# Surrogate-model predictions for real and hypothetical materials (not first-principles results)

According to ML-r²SCAN+rVV10, the (110) facet of cubic Na₃AsS₃ (sodium thioarsenite) in P2₁3, no. 198 has a specific surface energy of 0.45 J/m^2.
At the ML-r²SCAN level, the (111) facet of cubic Ca₄Sc₃Zn₃ in Fm-3m, no. 225 shows an E_ads(N) from r2SCAN of -2.85 eV.
According to ML-r²SCAN+rVV10, two-layer LiTc₂O₄F₇ (remark: this method failed a lab check) has an interfacial work of separation of 0.283 J/m^2.
At the ML-r²SCAN+D3 level, amorphous As29Se50S21 (remark: a learned potential made the glass) shows a form. energy of 0.00 eV/atom.
At the ML-r²SCAN+rVV10 level, rhombohedral Tl₃PaCe₃S₈ in R-3m, no. 166 shows a hole effective mass m_h* of 38 m0.
According to ML-r²SCAN, the (10-10) facet of hexagonal Zr₂W₃C₃ in P6/mmm, no. 191 has a specific surface energy of 2.54 J/m^2.
According to ML-r²SCAN, the (130) facet of monoclinic K₃Er₂SbS₆ in C2/m, no. 12 has a specific surface energy of 0.38 J/m^2.
At the ML-G0W0 with spin-orbit coupling level, triclinic C₁₀H₄I₂O₃ in P-1, no. 2 shows an estimated band gap of 3.86 eV.
According to ML-HSE06, a Mg_Ga center in orthorhombic GaAl₄P₅ in Imm2, no. 44 (remark: further charges may be stable) has a (0/1-) acceptor level above the valence band of 0.10 eV.
According to an ML model of a dielectric-dependent hybrid + SOC, La0.5Y0.5Al0.5Sc0.5O3/La0.5Y0.5Ga0.25Sc0.75O3 on SrTiO3(001) (remark: this method failed a lab check) has a hole barrier from La₀.₅Y₀.₅Al₀.₅Sc₀.₅O₃ into La₀.₅Y₀.₅Ga₀.₂₅Sc₀.₇₅O₃ of -0.11 eV.
At the ML-r²SCAN level, the (001) facet of triclinic Ba₃Ca₂Ni₁₀P₁₀O₄₀ in P-1, no. 2 shows an E_vac − E_VBM of 5.57 eV.
At the ML-r²SCAN+rVV10 level, non-crystalline Ga₈Sn₆Te₆₀S₂₆ (at.%) (remark: a learned potential made the glass) shows a mass density (ρ) of 5.07 g cm⁻³.